Within ML-r²SCAN, AgZn3V4O12 in Im-3 is found to have an estimated band gap of 0.00 eV. Within ML-r²SCAN, Na₂ZnRh₂O₆ in C2/m is found to have an estimated band gap of 0.00 eV. Within ML-r2SCAN+rVV10, Al(111) on top of B-terminated Ta₂B(001) (CuAl2 structure) (remark: this method failed a lab check) is found to have a work of separation of 3.24 J/m². TlOsH2Br8 in C2/m was studied in ML-r2SCAN+rVV10, where its formation energy equals -0.34 eV/atom. Within ML-r2SCAN+D4, the point defect V_Te⁰ in Bi₂TeS₂ in R3̄m (tellurium-rich environment) is found to have a formation energy of 2.00 eV. Within ML-r2SCAN+rVV10 with HSE06 band edges, Fm-3m Au(100) on R3m InGaZnO4(11-20) (remark: this method failed a lab check) is found to have an electron barrier of 0.79 eV. Mg4Si3P10 in P1 was studied in ML-r²SCAN, where its electronic permittivity by r2SCAN equals 9.0. Within ML-r²SCAN, Ti₂AlN/Ge(001) is found to have an interface energy of -0.28 J/m². The (001) surface of ScGe3S2 in Cm was studied in ML-RPBE, where its adsorption energy of COOH by RPBE equals -0.19 eV. HfPtZn₂ in Cmcm was studied in ML-r²SCAN, where its formation energy equals -0.64 eV/atom. the β-(In₀.₁₂₅Ga₀.₈₇₅)₂O₃/β-(In₀.₂₅Ga₀.₇₅)₂O₃ heterojunction, strained to β-Al₀.₇₅In₀.₂₅GaO₃ (010) was studied in an ML model of a dielectric-dependent hybrid with spin–orbit coupling (remark: this method failed a lab check), where its electron barrier from the first layer into the second equals -0.26 eV. Within ML-r²SCAN, a (001) slab of Ba₂YSbO₆ in C2/m (from the bulk band edges) is found to have an ionization energy of 3.65 eV. The point defect V_Co in MgCoIrS₄ in Imma (at the defect's most favorable μ limit) was studied in ML-r2SCAN+rVV10 with HSE06 band edges (remark: further charges may be stable), where its formation energy with Fermi level in mid gap equals 2.05 eV. A (110) slab of CuPt in P4/mmm was studied in ML-RPBE, where its adsorption energy of O by RPBE equals 1.29 eV. Within ML-r2SCAN+U, Li₄PtHfO₆ in C2 is found to have a hole mass of 3.3 m_e. A (301) slab of CaLaNaSe₃ in Pnma was studied in ML-r²SCAN, where its surface energy equals 0.54 J/m2.